Machine-learning estimates for materials that may not exist

ML-r2SCAN+rVV10 run on Hf(10-12) (P6_3/mmc, hexagonal) finished: E_vac − E_F = 3.61 eV
ML-r2SCAN+rVV10 with HSE06 band edges run on tungsten molybdenum sulfide WMoS4 (Amm2, orthorhombic), N substituting for S (N_S) (remark: further charges may be stable) finished: E(0/-1) - E_VBM = 0.15 eV
ML-DFT-r2SCAN run on Pd9PtFe2 intermetallic (P4/mmm, tetragonal) finished: plasma energy = 4.84 eV
an ML model of a learned potential run on amorphous Si19.5Ta7.6Al6O66.9 finished: ρ = 3.38 g/cm³
ML-DFT-r2SCAN run on Ba6Sc2Ir3Rh2O14 (Pmc2_1, orthorhombic) finished: plasma energy = 1.55 eV
ML-r2SCAN+rVV10 run on RbKCuP (Pbcm) finished: effective hole mass = 2.43 m_e
ML-r2SCAN+rVV10 run on amorphous zirconium-arsenic-phosphorus-tellurium (36 at.% Zr, 25 at.% As, 8 at.% P and 31 at.% Te) (remark: a learned potential made the glass) finished: energy of formation = -0.68 eV/atom
ML-DFT-r2SCAN run on Co2Se3 (Fddd), (111) surface finished: E_vac − E_F = 5.24 eV
ML-DFT-r2SCAN run on Sc6Ir5Cu (Cmmm) finished: predicted band-gap energy = 0.00 eV
ML-r2SCAN with HSE06 band edges run on strontium copper zinc oxide Sr9Cu2Zn4O14 (C2/m, monoclinic), N substituting for O (N_O) (remark: further charges may be stable) finished: E(0/-1) - E_VBM = 2.00 eV
ML-r2SCAN+rVV10 run on Fe(110) on TaC(110) (rock salt structure) (remark: this method failed a lab check) finished: interfacial cleavage energy = 4.75 J/m2
ML-r2SCAN with HSE06 band edges run on Pt3In–diamond (110) interface (remark: this method failed a lab check) finished: n-type barrier height = 4.10 eV
ML-DFT-r2SCAN run on palladium aluminum telluride Pd5AlTe (P4/mmm, tetragonal) finished: compression modulus = 149 GPa
ML-r2SCAN+D4 run on Sb4P2Mo(0001) (R-3m, rhombohedral) finished: surface energy γ = 0.18 J/m2
ML-r2SCAN+rVV10 with HSE06 band edges run on I4/mcm Nb5Si3(110) on Pnma Ca2GeO4(010) (remark: this method failed a lab check) finished: n-type barrier height = 0.61 eV
ML-DFT-r2SCAN run on amorphous Al22.6Si10.4Ti4.1O62.9 (remark: a learned potential made the glass) finished: static relative permittivity = 7.9
ML-r2SCAN, quasi-harmonic to first order run on Bi4Sb4PdPt3O24 (Imm2, orthorhombic) finished: r²SCAN orientation-averaged coefficient of linear thermal expansion at 300 K = 5.3 ppm/K
ML-r2SCAN+U run on ZnGa2O(PO4)2 (Pnma, orthorhombic) finished: ΔH_f = -2.28 eV/atom
ML-r2SCAN+rVV10 with HSE06 band edges run on tetragonal Ba2OTe (001)/tetragonal RbAlF4 (001) interface finished: valence-band edge of Ba2OTe above that of RbAlF4 = 3.47 eV
ML-r2SCAN with HSE06's shift run on amorphous aluminum-selenium-sulfur (23 at.% Al, 21 at.% Se and 56 at.% S) (remark: a learned potential made the glass; this method failed a lab check) finished: predicted Tauc-plot optical bandgap = 1.97 eV
an ML model of a learned potential run on amorphous gallium-germanium-arsenic-sulfur (6 at.% Ga, 40 at.% Ge, 10 at.% As and 44 at.% S) finished: ρ = 3.73 g/cm³
ML-r2SCAN with hybrid band edges run on a-Nb0.6Al0.4O2.1/GaN insulator-semiconductor interface (remark: a learned potential made the glass; this method failed a lab check) finished: conduction band offset (Nb0.6Al0.4O2.1 relative to GaN) = 1.23 eV
ML-HSE06+SOC run on InAsSb (Sb content 12.5%)/Al0.0625Ga0.9375As0.4375Sb0.5625 heterojunction (substrate: ZnTe(001)) (remark: this method failed a lab check) finished: conduction-band edge of Al0.0625Ga0.9375As0.4375Sb0.5625 above that of InAs0.875Sb0.125 = 0.57 eV
ML-DFT-r2SCAN run on MnNi6CoRhPt (P4mm), (110) surface finished: E_vac − E_F = 4.80 eV